Surrogate-model predictions

When TaB(001) [Cmcm]/ThSe(100) [Fm-3m] is calculated with surrogate r2SCAN+rVV10, the interfacial work of separation is 2.83 J/m2. We ran surrogate r2SCAN+rVV10 on LaPt2(110) [Fd-3m]/Ru5Si3(110) [Pbam] and found that its interfacial work of separation is 3.72 J/m2. When Pt3Te4(0001) [R-3m]/AlP(111)B [F-43m] is calculated with surrogate r2SCAN+rVV10 (remark: this method failed a lab check: work of separation), the interfacial work of separation is 0.35 J/m2. We ran surrogate r2SCAN+rVV10 on SnF4(001) [I4/mmm]/MgO(100) [Fm-3m] and found that its interfacial work of separation is 0.52 J/m2. When Pt2Te3(0001) [R-3m]/Ir2Si(001) [Pnma] is calculated with surrogate r2SCAN+rVV10, the interfacial work of separation is 1.42 J/m2. We ran surrogate r2SCAN+rVV10 on VTc(111) [Pm-3m]/NbN(10-11) [P-6m2] and found that its interfacial work of separation is 4.77 J/m2. We ran surrogate r2SCAN+rVV10 on AgGaTe2(101) [I-42d]/BaF2(110) [Fm-3m] and found that its interfacial work of separation is 0.24 J/m2. When the Hf-terminated orthorhombic perovskite-structured SrHfO3(101)/Fe(110) interface is calculated with surrogate r2SCAN+rVV10 (remark: this method failed a lab check: a work of adhesion's change between two substrates), the interfacial work of separation is 1.63 J/m2. When Cmce LaOS(111) on Fm-3m PbF2(111) is calculated with surrogate r2SCAN+rVV10, the interfacial work of separation is 0.66 J/m2. We ran surrogate r2SCAN+rVV10 on LiF(100) [Fm-3m]/CoAl2O4(110) [Fd-3m] and found that its interfacial work of separation is 0.73 J/m2. When NbGe2(10-10) [P6_222]/K2PtS2(001) [Immm] is calculated with surrogate r2SCAN+rVV10 (remark: this method failed a lab check: work of separation), the interfacial work of separation is 1.03 J/m2. When CuS2(100) [Pa-3]/TbTe(100) [Fm-3m] is calculated with surrogate r2SCAN+rVV10, the interfacial work of separation is 1.45 J/m2. When TiTe2(0001) [P-3m1]/SrSn(111) [Cmcm] is calculated with surrogate r2SCAN+rVV10, the interfacial work of separation is 0.72 J/m2. We ran surrogate r2SCAN+rVV10 on TiSi(110) [Pnma]/HgCdO2(100) [C2/m] (remark: this method failed a lab check: work of separation) and found that its interfacial work of separation is 2.51 J/m2. We ran surrogate r2SCAN+rVV10 on NbGe2(0001) [P6_222]/SrCO3(001) [Pnma] (remark: this method failed a lab check: work of separation) and found that its interfacial work of separation is 0.75 J/m2. When FePt(001) [P4/mmm]/PbTiO3(210) [P4mm] is calculated with surrogate r2SCAN+rVV10 (remark: this method failed a lab check: work of separation), the interfacial work of separation is 2.19 J/m2. When P42/mnm TaO2(101) on R-3m As(0001) is calculated with surrogate r2SCAN+rVV10, the interfacial work of separation is 0.69 J/m2. We ran surrogate r2SCAN+rVV10 on NbN(100) [Fm-3m]/Ca3PN(100) [Pm-3m] (remark: this method failed a lab check: work of separation) and found that its interfacial work of separation is 1.38 J/m2. We ran surrogate r2SCAN+rVV10 on Pnma BaI2(100) on I4/mmm K2HgO2(001) and found that its interfacial work of separation is 0.18 J/m2. When ZrO2(100) [P4_2/nmc]/ScNbO4(110) [P2/c] is calculated with surrogate r2SCAN+rVV10, the interfacial work of separation is 3.17 J/m2. When P-3m1 NiTe2(0001) on C2/m Zn2V2O7(110) is calculated with surrogate r2SCAN+rVV10 (remark: this method failed a lab check: work of separation), the interfacial work of separation is 0.36 J/m2. We ran surrogate r2SCAN+rVV10 on Be(0001) [P6_3/mmc]/AgScSe2(0001) [P-3m1] (remark: this method failed a lab check: work of separation) and found that its interfacial work of separation is 1.32 J/m2. We ran surrogate r2SCAN+rVV10 on SrPd5(0001) [P6/mmm]/CdTe(111)B [F-43m] (remark: this method failed a lab check: work of separation) and found that its interfacial work of separation is 1.81 J/m2. We ran surrogate r2SCAN+rVV10 on Pm-3m LaZn(110) on P4/mmm FePd(101) and found that its interfacial work of separation is 2.82 J/m2.